Surrogate-model predictions

Q: What does estimated r2SCAN+rVV10 give for the YZn(100)/KSmS₂(0001) interface (remark: this method failed a lab check: work of separation)?
A: The interfacial work of separation is 0.6 J m-2.

Q: What does estimated r2SCAN+rVV10 give for the NbIr(110)/ZrSi(001) interface?
A: The interfacial work of separation is 3.8 J m-2.

Q: What does estimated r2SCAN+rVV10 give for the RuAl(110)/AlWO₄(201̄) interface (remark: this method failed a lab check: work of separation)?
A: The interfacial work of separation is 1.2 J m-2.

Task: estimate the estimated r2SCAN+rVV10 result for the Ta₂B(001)/TaS₂(0001) interface.
Answer: interfacial work of separation 2.8 J m-2

Q: What does estimated r2SCAN+rVV10 give for the NbRh₃(100)/Cs₂S(100) interface (remark: this method failed a lab check: work of separation)?
A: The interfacial work of separation is 0.6 J m-2.

Q: What does estimated r2SCAN+rVV10 give for CuAu(101) in contact with BeO(101̄0) (remark: this method failed a lab check: a work of adhesion's change between two substrates)?
A: The interfacial work of separation is 0.5 J m-2.

Task: estimate the estimated r2SCAN+rVV10 result for the RuO₂(110)/TiTe₂(0001) interface.
Answer: interfacial work of separation 0.4 J m-2

Task: estimate the estimated r2SCAN+rVV10 result for the PrPt₂(110)/MgB₂(0001) interface.
Answer: interfacial work of separation 4.1 J m-2